Rough figures, taken from calculations and perturbed at random.

Result for Si-site Hf next to Si-site Mg in alpha-quartz silicon dioxide (#154) (remark: the host may rearrange around Hf_Si–Mg_Si(0); the host may rearrange around Mg_Si(0)), approximate HSE06 level, E_bind (Hf_Si[0] + Mg_Si[0] → (Hf_Si–Mg_Si)[0], positive if bound): 2.37 eV.
For O-site C next to O-site C in monoclinic hafnia (remark: C_O–C_O(+8) may not be converged; the host may rearrange around C_O–C_O(+8); a level of C_O–C_O may be missing), the E_bind (C_O[4+] + C_O[4+] → (C_O–C_O)[8+], positive if bound) at the approximate HSE06 level of theory is about -1.85 eV.
Note that the approximate PBE0 E_bind (C_O[3+] + Ge_Al[1+] → (C_O–Ge_Al)[4+], positive if bound) for C on O's site next to Ge on Al's site in alpha-Al2O3 (R-3c) (remark: C_O–Ge_Al(+4) may not be converged; the host may rearrange around C_O–Ge_Al(+4)) is about -0.8 eV.
In the case of Y-site Al next to O-site N in cubic yttria, the E_bind (Al_Y[0] + N_O[4+] → (Al_Y–N_O)[4+], positive if bound) from approximate HSE06 is about 2.33 eV.
If approximate PBE0 is used for Mg-site Ga next to Mg-site Ti in rocksalt magnesia, the resulting E_bind (Ga_Mg[1+] + Ti_Mg[2+] → (Ga_Mg–Ti_Mg)[3+], positive if bound) is -0.4 eV.
Within approximate HSE06, the E_bind (S_As[1+] + S_As[1+] → (S_As–S_As)[2+], positive if bound) for As-site S next to As-site S in zincblende gallium(III) arsenide comes to 0.40 eV.
For the E_bind (La_Hf[1-] + Ta_Hf[1+] → (La_Hf–Ta_Hf)[0], positive if bound) for Hf-site La next to Hf-site Ta in ordered Hf₀.₅Zr₀.₅O₂ (#7, alloy in an ordered configuration), the approximate PBE0 value is 0.51 eV.
With exchange and correlation described by approximate PBE0, the E_bind (La_Zr[1-] + Si_Zr[1+] → (La_Zr–Si_Zr)[0], positive if bound) for Zr-site La next to Zr-site Si in m-zirconium dioxide is 1.59 eV.
The predicted E_bind (F_O[1+] + Hf_La[1+] → (F_O–Hf_La)[2+], positive if bound) for O-site F next to La-site Hf in A-lanthana, using approximate HSE06, is -0.23 eV.
Based on approximate PBE0, the E_bind (Hf_Zr[0] + Ta_Zr[0] → (Hf_Zr–Ta_Zr)[0], positive if bound) for Hf on Zr's site next to Ta on Zr's site in monoclinic ZrO2 (P21/c) is estimated at about 0.0 eV.
For Sr on Zr's site next to Sr on Zr's site in monoclinic ZrO2 (P21/c) (remark: the host may rearrange around Sr_Zr–Sr_Zr(-2); the host may rearrange around Sr_Zr(0)), we find the approximate HSE06 E_bind (Sr_Zr[2-] + Sr_Zr[0] → (Sr_Zr–Sr_Zr)[2-], positive if bound) to be 0.80 eV.
Modelling Te on Si's site next to Zn on Si's site in diamond cubic Si (Fd-3m) with approximate HSE06, one finds that the E_bind (E_F at midgap, positive if bound) is about 2.27 eV.
With exchange and correlation described by approximate HSE06, the E_bind (E_F at midgap, positive if bound) for N on C's site next to Si on C's site in C (Fd-3m) is about 1.33 eV.
Within approximate r2SCAN, the E_bind (V_Ga[1+] + V_N[1+] → (V_Ga–V_N)[2+], positive if bound) for a gallium–nitrogen divacancy in wurtzite gallium(III) nitride (remark: a lower state of v_Ga–v_N(+2) may be missing) comes to about 2.21 eV.
The short answer is that the approximate PBE0 E_bind (Sn_Ga[1+] + V_In[2-] → (Sn_Ga–V_In)[1-], positive if bound) for Ga-site Sn next to a vacancy on the In sublattice in IGZO (InGaZnO₄) (#10, alloy in an ordered configuration) (remark: Sn_Ga–v_In(-1) can rearrange into a lower defect; Sn_Ga–v_In can rearrange into a lower defect) is 0.39 eV.
Note that the approximate HSE06 E_bind (C_O[2-] + V_O[0] → (C_O–V_O)[2-], positive if bound) for C on O's site next to a vacancy of O in alpha-quartz SiO2 (P3221) (remark: C_O–v_O(-2) has rearranged away from the named sites) is about 1.34 eV.
With approximate r2SCAN, the E_bind (Be_Ga[1-] + Li_Ga[1-] → (Be_Ga–Li_Ga)[2-], positive if bound) for Be on Ga's site next to Li on Ga's site in wurtzite GaN (P63mc) is -0.03 eV.
Here the E_bind (Ga_Mg[1+] + V_O[1+] → (Ga_Mg–V_O)[2+], positive if bound) for Ga on Mg's site next to a vacancy of O in MgO (Fm-3m) is given by approximate r2SCAN as about 0.0 eV.
